Crystal  Theory  Interface energy [J/m²]
YIr2 on InAlP2(001)  ML-DFT (r2SCAN)  0.12
film of ScPd on BeTe (110)  ML-DFT (r2SCAN)  -0.09
film of Ca2In on SiGe (100)  ML-DFT (r2SCAN)  -0.26
film of Eu on diamond (110)  ML-DFT (r2SCAN)  3.36
NiAs2 on InP(110)  ML-DFT (r2SCAN)  0.93
film of Er on GaN (10-10)  ML-DFT (r2SCAN)  -3.09
Co2Si on AlSb(001)  ML-DFT (r2SCAN)  1.28
RhPb2 on GaAs(110)  ML-DFT (r2SCAN)  0.61
film of Cr on Si (110), with interfacial Ag  ML-DFT (r2SCAN)  1.05
RuGa on AlGaSb2(001)  ML-DFT (r2SCAN)  0.56
film of Y3Ge5 on BAs (110)  ML-DFT (r2SCAN)  0.11
film of WSi2 on N-terminated diamond (100)  ML-DFT (r2SCAN)  3.87
film of HfRh3 on Si (111), with interfacial La  ML-DFT (r2SCAN)  -1.17
Ni2B on Ga2AsSb(001)  ML-DFT (r2SCAN)  1.10
Ti3Cu4 on 6H-SiC(000-1)  ML-DFT (r2SCAN)  1.04
film of HfIr3 on BP (001)  ML-DFT (r2SCAN)  1.39
Ru2B3 on H-terminated diamond(110)  ML-DFT (r2SCAN)  1.43
Eu on CdSe(0001)  ML-DFT (r2SCAN)  -4.52
TiCu2Al on Ga2AsP(001)  ML-DFT (r2SCAN)  0.84
film of HfNi2Ga on GaN (0001)  ML-DFT (r2SCAN)  1.00
film of LaZn4 on 3C-SiC (100)  ML-DFT (r2SCAN)  1.81
film of MgIn on F-terminated diamond (100)  ML-DFT (r2SCAN)  -3.53
film of ScB12 on ZnO (0001)  ML-DFT (r2SCAN)  -1.91
film of YGe on β-Ga2O3 (001)  ML-DFT (r2SCAN)  -3.55
film of ErBi on Si (111), with interfacial Ba  ML-DFT (r2SCAN)  0.42
film of La5Si3 on ZnO (0001)  ML-DFT (r2SCAN)  -4.13
film of NiZn on ZnS (001)  ML-DFT (r2SCAN)  0.96
film of Mo5Si3 on ZnSe (110)  ML-DFT (r2SCAN)  1.77
Mg2La on InAlAs2(110)  ML-DFT (r2SCAN)  -1.22
film of Zr3In on Ge (100)  ML-DFT (r2SCAN)  -0.52
film of Hf3Ge2 on 6H-SiC (000-1)  ML-DFT (r2SCAN)  1.78
film of V2C on Cd2SeTe (001)  ML-DFT (r2SCAN)  1.26